Learned estimates of DFT results for real and hypothetical materials

Calculations on tetragonal CaMnFeSb₂ (I4̄m2) with ML-r2SCAN yield an estimated electronic band gap of 0.00 eV.